Surrogate-model predictions

[surrogate r²SCAN+rVV10] Pt2Te3 (0001)/TaB2 (0001) stack: work of separation (WoS) = 1.9 J m-2
[surrogate r²SCAN+rVV10] PtSb (10-10)/LaN (100) stack (remark: this method failed a lab check: work of separation): work of separation (WoS) = 0.8 J m-2
[surrogate r²SCAN+rVV10] V3B4 (001)/BiPO4 (10-10) stack (remark: this method failed a lab check: work of separation): work of separation (WoS) = 2.4 J m-2
[surrogate r²SCAN+rVV10] Rh2S3 (100)/BaZnOS (001) stack: work of separation (WoS) = 0.6 J m-2
[surrogate r²SCAN+rVV10] Pm (0001)/SrCaGe (001) stack (remark: this method failed a lab check: work of separation): work of separation (WoS) = 1.4 J m-2
[surrogate r²SCAN+rVV10] Pnma YF3(101) on R-3m Sr2NI(0001): work of separation (WoS) = 0.5 J m-2
[surrogate r²SCAN+rVV10] CoSi2 (110)/Ti3O (10-10) stack: work of separation (WoS) = 3.6 J m-2
[surrogate r²SCAN+rVV10] F-43m CuI(110) on I4/mmm Na2HgO2(110): work of separation (WoS) = 0.2 J m-2
[surrogate r²SCAN+rVV10] Bi (01-12)/NiB (010) stack: work of separation (WoS) = 1.4 J m-2
[surrogate r²SCAN+rVV10] Ir4Si5 (100)/CoSi (111) stack: work of separation (WoS) = 3.5 J m-2
[surrogate r²SCAN+rVV10] Pnma Pd3B(001) on C2/c Cu6Sn5(001): work of separation (WoS) = 2.8 J m-2
[surrogate r²SCAN+rVV10] Ta2Ni (110)/Er (0001) stack: work of separation (WoS) = 3.9 J m-2
[surrogate r²SCAN+rVV10] PdTe2 (0001)/WTe2 (001) stack: work of separation (WoS) = 0.3 J m-2
[surrogate r²SCAN+rVV10] Fd-3m TiW(110) [bcc (110)] on Pnma Ir2Si(010): work of separation (WoS) = 6 J m-2
[surrogate r²SCAN+rVV10] Lu (0001)/NiSb (10-11) stack: work of separation (WoS) = 3.6 J m-2
[surrogate r²SCAN+rVV10] HfH2 (101)/PrOCl (001) stack (remark: this method failed a lab check: work of separation): work of separation (WoS) = 0.4 J m-2
[surrogate r²SCAN+rVV10] Fm-3m Fe3Al(110) on P63/mmc Li3P(10-10) (remark: this method failed a lab check: work of separation): work of separation (WoS) = 1.2 J m-2
[surrogate r²SCAN+rVV10] Pt (100)/RbDyO2 (10-11) stack (remark: this method failed a lab check: work of separation): work of separation (WoS) = 0.8 J m-2
[surrogate r²SCAN+rVV10] HfB2 (11-20)/Bi4Ge3O12 (100) stack (remark: this method failed a lab check: work of separation): work of separation (WoS) = 1.9 J m-2
[surrogate r²SCAN+rVV10] TbZn (100)/RuO2 (110) stack: work of separation (WoS) = 5.6 J m-2
[surrogate r²SCAN+rVV10] AgMg (110)/matlockite-structured LaOBr (001) interface (remark: this method failed a lab check: a work of adhesion's change between two substrates): interfacial cleavage energy = 0.2 J m-2
[surrogate r²SCAN+rVV10] R-3c Zr3O(10-11) on P21212 Pd7Se4(010): work of separation (WoS) = 3.9 J m-2
[surrogate r²SCAN+rVV10] HfS2 (0001)/LiI (111) stack: work of separation (WoS) = 0.3 J m-2
[surrogate r²SCAN+rVV10] CaWO4 (112)/TmOI (001) stack: work of separation (WoS) = 0.2 J m-2
[surrogate r²SCAN+rVV10] AlNbO4 (001)/Sr3Ti2O7 (001) stack: work of separation (WoS) = 1 J m-2
[surrogate r²SCAN+rVV10] Zn(0001) on Al2O3(11−20) (corundum structure) (remark: this method failed a lab check: a work of adhesion's change between two substrates): interfacial cleavage energy = 0.7 J m-2
[surrogate r²SCAN+rVV10] YZn (100)/Y2BiO2 (103) stack: work of separation (WoS) = 1.8 J m-2
[surrogate r²SCAN+rVV10] NiS (11-20)/TaAs (103) stack: work of separation (WoS) = 1.2 J m-2
[surrogate r²SCAN+rVV10] Nb3B2 (111)/Ag2BaS2 (10-11) stack (remark: this method failed a lab check: work of separation): work of separation (WoS) = 2 J m-2
[surrogate r²SCAN+rVV10] P63/mmc WB2(0001) on P63/mcm Zr5Si3(10-10): work of separation (WoS) = 5 J m-2
[surrogate r²SCAN+rVV10] Re (0001)/AlInAs2 (100) [zincblende (110)] stack (remark: this method failed a lab check: work of separation): work of separation (WoS) = 2.5 J m-2
[surrogate r²SCAN+rVV10] Pm-3m PrB6(111) on Pnnm RuP2(001) (remark: this method failed a lab check: work of separation): work of separation (WoS) = 2.2 J m-2